Estimated by a model fitted to DFT

According to ML-predicted r2SCAN+rVV10, the WTe2(001)/V(110) interface has a work per unit area to separate the interface into two free surfaces of 1.81 J/m^2.
According to ML-predicted r2SCAN+rVV10, the V2C(110)/polar orthorhombic ZrO2(110) interface (remark: this method failed a lab check: work of separation) has a work per unit area to separate the interface into two free surfaces of 3.54 J/m^2.
According to ML-predicted r2SCAN+rVV10, the TaO2(101)/VRh3(110) interface has a work per unit area to separate the interface into two free surfaces of 3.16 J/m^2.
At the ML-predicted r2SCAN+rVV10 level, P4/nmm ZrSiS(001) on Cmcm NiB(010) shows a work per unit area to separate the interface into two free surfaces of 0.94 J/m^2.
According to ML-predicted r2SCAN+rVV10, the Pd2Si(0001)/MgCu2(111) interface has a work per unit area to separate the interface into two free surfaces of 2.89 J/m^2.
According to ML-predicted r2SCAN+rVV10, the TbMg(110)/Cr5B3(001) interface has a work per unit area to separate the interface into two free surfaces of 3.55 J/m^2.
According to ML-predicted r2SCAN+rVV10, P63mc Ru7B3(0001) on Im-3m Cr(111) has a work per unit area to separate the interface into two free surfaces of 5.25 J/m^2.
According to ML-predicted r2SCAN+rVV10, the SrGa4(112)/Cu2SnTe3(010) interface has a work per unit area to separate the interface into two free surfaces of 0.92 J/m^2.
At the ML-predicted r2SCAN+rVV10 level, the Ti2C(100)/TiH2(101) interface shows a work per unit area to separate the interface into two free surfaces of 2.62 J/m^2.
According to ML-predicted r2SCAN+rVV10, Pm-3m TiTc(100) on Pa-3 MgSe2(100) (remark: this method failed a lab check: work of separation) has a work per unit area to separate the interface into two free surfaces of 2.94 J/m^2.
At the ML-predicted r2SCAN+rVV10 level, Pmc21 InGaN2(100) [wurtzite (11-20)] on Pnma SrSnO3(010) shows a work per unit area to separate the interface into two free surfaces of 3.13 J/m^2.
According to ML-predicted r2SCAN+rVV10, the CaAg(010)/Cu3Sn(100) interface has a work per unit area to separate the interface into two free surfaces of 1.68 J/m^2.
According to ML-predicted r2SCAN+rVV10, I41/amd Sn(101) on I41/amd ScVO4(100) (remark: this method failed a lab check: work of separation) has a work per unit area to separate the interface into two free surfaces of 0.46 J/m^2.
According to ML-predicted r2SCAN+rVV10, the CaTiO3(010)/Cu2ZnGeS4(001) interface has a work per unit area to separate the interface into two free surfaces of 0.98 J/m^2.
At the ML-predicted r2SCAN+rVV10 level, the SnTe(111)/cubic HfO2(110) interface shows a work per unit area to separate the interface into two free surfaces of 0.6 J/m^2.
At the ML-predicted r2SCAN+rVV10 level, the WSi2(110)/CaMg2As2(0001) interface (remark: this method failed a lab check: work of separation) shows a work per unit area to separate the interface into two free surfaces of 1.74 J/m^2.
At the ML-predicted r2SCAN+rVV10 level, the MnTe(10-10)/TlBiTe2(0001) interface shows a work per unit area to separate the interface into two free surfaces of 0.27 J/m^2.
At the ML-predicted r2SCAN+rVV10 level, NbB(010) (CrB type) with a RuAl(110) overlayer (remark: this method has passed no lab check, and failed one on pairs that react) shows a reversible work per unit area to separate the interface into two free surfaces of 4.52 J/m^2.
At the ML-predicted r2SCAN+rVV10 level, the K3OI(110)/GaF3(01-12) interface shows a work per unit area to separate the interface into two free surfaces of 0.61 J/m^2.
According to ML-predicted r2SCAN+rVV10, the Mg(0001)/NdRhO3(100) interface (remark: this method failed a lab check: work of separation) has a work per unit area to separate the interface into two free surfaces of 3.11 J/m^2.
At the ML-predicted r2SCAN+rVV10 level, Im-3m Li(110) on I4/mmm TiGa3(001) shows a work per unit area to separate the interface into two free surfaces of 2.02 J/m^2.
At the ML-predicted r2SCAN+rVV10 level, the ErAuSn(110)/CuInSe2(110) interface shows a work per unit area to separate the interface into two free surfaces of 1.48 J/m^2.
According to ML-predicted r2SCAN+rVV10, Fd-3m Bi2Ir2O7(111) on I4/mmm Hf3Te2(001) has a work per unit area to separate the interface into two free surfaces of 0.55 J/m^2.
At the ML-predicted r2SCAN+rVV10 level, I4/mcm W5Si3(110) on P3121 AlAsO4(01-12) (remark: this method failed a lab check: work of separation) shows a work per unit area to separate the interface into two free surfaces of 2.4 J/m^2.